Machine-learning estimates for known or invented materials.

intermetallic WIrPd (Imm2, orthorhombic) by ML-DFT-r2SCAN => mean interband ε2 from 800 to 2500 nm 34.1
CuMg₂GaSe₄ (copper magnesium gallium selenide) (I4̄2m, tetragonal), Se vacancy (VSe), in the growth that favours it most by ML-r2SCAN with HSE06 band edges (remark: further charges may be stable) => formation energy with Fermi level at valence band top (charge -1) 4.65 eV